Estimates from a network trained on simulations for real and hypothetical materials:

1. Zn4Ru2PdNb [R-3m, rhombohedral]: ML-r2SCAN mean sound speed 2.77 km/s
2. Zn2Ge3O8 [P4332, cubic]: ML-DD-r²SCANH with spin-orbit coupling excess of the least direct gap over the band gap by DD-r2SCANH 0.031 eV
3. Zn5TiIr6 [Immm, orthorhombic]: ML-r2SCAN states at Fermi level with spin-orbit coupling 0.389 per eV per atom
4. SmMnSi [Pnma, orthorhombic]: ML-r2SCAN elastic constant (C13) 47 GPa